La4Nb5Si4O22 in C2/m was studied in ML-r2SCAN+U (remark: without LO-TO splitting), where its top zone-centre optical mode equals 1012 cm⁻¹.
Ti on Ba's site in BaTiSi2O7 in P4bm was studied in ML-r2SCAN with HSE06 band edges (remark: further charges may be stable), where its transition level ε(+1/0) measured from the VBM equals 4.30 eV.
Ti15Zn3CrIr2Pt15 in Pmm2 was studied in ML-r2SCAN, where its bulk modulus equals 203 GPa.
Within ML-HSE06, Er2GeO4Te in C2221 is found to have an optical permittivity ε_opt of 5.17.